Estimates, from a fitted model

Columns: ML-estimated zero-frequency dielectric constant; ML-estimated total thermal conductivity [W m⁻¹ K⁻¹]; ML-estimated band gap [eV]; ML-estimated formation enthalpy [eV/at.]
Li9TiV3Zn6O20 | 10.2 2.4 3.19 -2.3
Ba2ErNb0.96Ta0.04Ce0.018Se6.04 | 27.8 0.54 0.99 -1.8
Fe<sub>3</sub>Gd<sub>3</sub>O<sub>12</sub>Sc<sub>2</sub> | 21.3 4.1 2.20 -3.1
YbCr<sub>0.5</sub>Sb<sub>0.5</sub>O<sub>3</sub> | 22.4 2.8 2.36 -2.8
NaIn<sub>0.85</sub>Fe<sub>0.15</sub>S<sub>2</sub> | 14.4 1.3 2.11 -1.0
BaMnGa<sub>4</sub>O<sub>8</sub> | 10.4 2.8 3.56 -2.4
PbTi<sub>0.3</sub>Hf<sub>0.7</sub>O<sub>3</sub> (P4mm) | 191 1.5 3.68 -2.7
Ba<sub>3</sub>Ta<sub>2</sub>ZnS<sub>9</sub> (P-3m1) | 32.5 0.73 1.71 -1.7
LiNO2 | 5.8 2.5 3.13 -1.0
Dy<sub>3.6</sub>Gd<sub>0.4</sub>TiSe<sub>4</sub>O<sub>4</sub> | 26.0 1.5 0.32 -2.9
K<sub>4</sub>NaIO<sub>6</sub> (Pbca) | 8.0 1.2 3.26 -1.5
Na<sub>9</sub>Ga<sub>5</sub>N<sub>8</sub> | 11.0 6.5 2.09 -0.39
Sr<sub>3</sub>CuPdO<sub>6</sub> | 12.1 1.7 1.49 -2.1
BaV<sub>0.6</sub>P<sub>1.4</sub>F<sub>12</sub> | 4.59 1.2 4.40 -3.1
Sr<sub>4</sub>GdCo<sub>3</sub>O<sub>10</sub> | 15.3 2.0 1.49 -2.5
H4Hf | 16.8 15 2.59 -0.32
DyV<sub>3</sub>H<sub>4</sub>O<sub>11</sub> | 9.7 2.0 3.05 -2.2
CaZrO<sub>0.2</sub>S<sub>2.8</sub> | 39.5 1.5 2.23 -2.1
Zn<sub>2</sub>C | 17.0 14 1.30 0.15
DyTiNbO<sub>6</sub> | 27.0 2.2 3.62 -3.4
O<sub>4</sub>RuV | 24.1 7.8 0.46 -1.8
Sr2TlPd0.1Cu0.9O5.24 | 19.1 1.9 1.37 -1.8
CoBi<sub>2</sub>O<sub>4</sub> | 19.7 1.9 2.20 -1.3
Ce2CdNiO6 (P21/c) | 22.5 2.8 2.13 -2.7